Estimated by a model fitted to DFT

Within ML-r2SCAN+rVV10, MnTiO₃(011̄2) with a ZnGeN₂(010) overlayer is found to have a work of separation of 2.7 J/m².
Within ML-r2SCAN+rVV10, Fm-3m Fe3Al(100) on Fd-3m Ge(110) (remark: this method failed a lab check: work of separation) is found to have a work of separation of 3.1 J/m².